Estimates for ideal, clean interfaces

Crystal & Functional & Remark & Work of separation [J/m^2] \\
\hline
tetragonal IrO$_2$(101)/trigonal CaSb$_2$O$_6$(10-11) interface & ML-predicted r²SCAN+rVV10 & this method failed a lab check: work of separation & 1.6 \\
orthorhombic NiSb$_2$(110)/hexagonal Ti$_3$AlC$_2$(0001) interface & ML-predicted r²SCAN+rVV10 & - & 3.7 \\
orthorhombic CuTe(001)/orthorhombic YSi(001) interface & ML-predicted r²SCAN+rVV10 & - & 0.9 \\
orthorhombic BaPd(010)/orthorhombic V$_6$Si$_5$(110) interface & ML-predicted r²SCAN+rVV10 & - & 2 \\
P-3m1 TiSe2(0001) on R-3 CaSnF6(01-12) & ML-predicted r²SCAN+rVV10 & this method failed a lab check: work of separation & 0.1 \\
P6/mmm HfB2(11-20) on I41/amd BaCu2O2(100) & ML-predicted r²SCAN+rVV10 & this method failed a lab check: work of separation & 2.6 \\
Imma Zn2SnO4(100) [spinel (110)] on P21/c NdSe2(10-2) & ML-predicted r²SCAN+rVV10 & - & 1.2 \\
orthorhombic IrGe(001)/rhombohedral CdCN$_2$(11-20) interface & ML-predicted r²SCAN+rVV10 & this method failed a lab check: work of separation & 1.1 \\
Pm-3m FeNi3(111) on I4/mmm SrO2(001) & ML-predicted r²SCAN+rVV10 & this method failed a lab check: work of separation & 3.6 \\
Fdd2 Ag2O3(010) on P2/c ZnWO4(110) & ML-predicted r²SCAN+rVV10 & - & 1.6 \\
W(110) (Im-3m)/cubic Al(110) interface & ML-predicted r²SCAN+rVV10 & - & 4.2 \\
cubic LaCd(110)/rhombohedral LaAlO$_3$(10-14) interface & ML-predicted r²SCAN+rVV10 & this method failed a lab check: work of separation & 1.8 \\
I-42d CdSiAs2(101) on Fd-3m Ge(110) & ML-predicted r²SCAN+rVV10 & - & 1.3 \\
tetragonal TaNi$_2$(001)/cubic AlAs(110) interface & ML-predicted r²SCAN+rVV10 & this method failed a lab check: work of separation & 2.8 \\
Pnma Cs2S(100) on Cmc21 Y3GaO6(110) & ML-predicted r²SCAN+rVV10 & - & 0.7 \\
Pm-3m KZnF3(100) on F-43m BeTe(100) & ML-predicted r²SCAN+rVV10 & - & 1.4 \\
orthorhombic CoB(001)/hexagonal Tc(10-10) interface & ML-predicted r²SCAN+rVV10 & - & 5 \\
Fm-3m Ar(111) on C2/m In2Ge2O7(010) & ML-predicted r²SCAN+rVV10 & - & 0.2 \\
cubic V$_3$Sn(110)/tetragonal NiSi$_3$P$_4$(102) interface & ML-predicted r²SCAN+rVV10 & this method failed a lab check: work of separation & 4.7 \\
cubic NbC(100)/orthorhombic YScO$_3$(001) interface & ML-predicted r²SCAN+rVV10 & this method failed a lab check: work of separation & 1.9 \\
hexagonal Cr$_2$AlC(0001)/tetragonal Hf$_3$Si$_2$(100) interface & ML-predicted r²SCAN+rVV10 & - & 4.3 \\
trigonal GeO$_2$(01-11)/SiO$_2$(100) (I-42d) interface & ML-predicted r²SCAN+rVV10 & - & 3.5 \\
rhombohedral Pt$_3$Te$_4$(0001)/cubic Pt(110) interface & ML-predicted r²SCAN+rVV10 & - & 2.2 \\
orthorhombic InS(100)/orthorhombic GeSe(100) interface & ML-predicted r²SCAN+rVV10 & - & 0.2 \\
P212121 BeO2H2(001) on P3121 Te(10-10) & ML-predicted r²SCAN+rVV10 & - & 0.3 \\
Fd-3m YIr2(110) on Pnma LaFeO3(100) & ML-predicted r²SCAN+rVV10 & this method failed a lab check: work of separation & 2.4 \\
cubic NiMnSb(111)/hexagonal Dy(0001) interface & ML-predicted r²SCAN+rVV10 & - & 2.7 \\
tetragonal Zr$_2$Ni(110)/rhombohedral ZnTiO$_3$(0001) interface & ML-predicted r²SCAN+rVV10 & this method failed a lab check: work of separation & 3.9 \\
hexagonal Pd$_2$Ge(10-10)/tetragonal TiAl$_3$(001) interface & ML-predicted r²SCAN+rVV10 & - & 3.4 \\
orthorhombic FeSe$_2$(101)/cubic BaSnO$_3$(110) interface & ML-predicted r²SCAN+rVV10 & - & 1.2 \\
orthorhombic CuSe$_2$(101)/hexagonal Ti$_2$GaN(10-11) interface & ML-predicted r²SCAN+rVV10 & - & 2.8 \\
cubic Au(111)/hexagonal ZrNi$_3$(10-10) interface & ML-predicted r²SCAN+rVV10 & - & 3.3 \\